Estimates, from a fitted model

For each compound: ML-estimated fundamental gap [electronvolts]; ML-estimated volume per atom [Å³/atom]; ML-estimated shear modulus [GPa]; ML-estimated heat of formation [eV atom⁻¹]
Sc2NiS4: 1.19 18.9 37.9 -1.67
NaSbAgO2F3: 3.34 13.9 21.1 -1.95
MoLa2N4: 1.87 16.1 47.3 -1.24
I4_1/acd La10Te14O: 1.16 32 24.6 -1.92
In5Zn4CsSe12: 2.03 28 16.8 -0.79
FeCs2Ge3Se8: 1.82 30 10.3 -0.69
Na3BAs2: 1.90 25 10.7 -0.35
AgLaCs2Cl6: 5.08 32 9.4 -2.19
Cu1.92Zn0.98Ge0.18Sn0.085Si0.765Se4: 1.77 21 28.3 -0.50
GaGdSr2Se5: 2.32 27 23.2 -1.81
P6_3mc Zn0.05Cd0.95Se: 1.78 28 16.0 -0.74
Cu0.59Ga0.575Ge0.4074Sb0.0126S2: 2.40 20 29.6 -0.64
Hg3SbClO4: 2.72 17.5 15.3 -0.85
CuGa0.99Sn0.01O2: 2.49 11.3 63 -1.59
Ta3TlVCl11: 1.22 23 15.6 -1.45
Cd0.72Zn0.28Te: 1.67 32 16.3 -0.52